Estimates for ideal, clean interfaces

compound & method & remark & result \\
\hline
Pm-3m MgAu(111) on P63/mmc Sm(0001) & estimated r2SCAN+rVV10 & - & separation work 2.41 J m⁻² \\
HfMo$_2$(100) (Fd$\bar{3}$m)/germanium dioxide (101) (P4$_2$/mnm) & estimated r2SCAN+rVV10 & this method failed a lab check: work of separation & separation work 3.92 J m⁻² \\
P-31c Ti3O(0001) on I4/mmm ZrH2(101) & estimated r2SCAN+rVV10 & - & separation work 3.15 J m⁻² \\
Pt$_3$Ge(112) (I4/mcm)/calcium hydride bromide (001) (P4/nmm) & estimated r2SCAN+rVV10 & this method failed a lab check: work of separation & separation work 0.43 J m⁻² \\
hafnium diboride (0001) (P6/mmm)/chrome carbide (001) (Pnma) & estimated r2SCAN+rVV10 & - & separation work 5.07 J m⁻² \\
Fm-3m Ag(110) on C2/c Nb2O5(001) & estimated r2SCAN+rVV10 & this method failed a lab check: work of separation & separation work 0.58 J m⁻² \\
Ru(0001) on Al2O3(0001) (corundum structure) & estimated r2SCAN+rVV10 & this method failed a lab check: a work of adhesion's change between two substrates & ideal work of separation (W$_{sep}$) 1.17 J m⁻² \\
Fd-3m TiW(110) [bcc (110)] on Cmc21 Ag2GeS3(100) & estimated r2SCAN+rVV10 & this method failed a lab check: work of separation & separation work 2.9 J m⁻² \\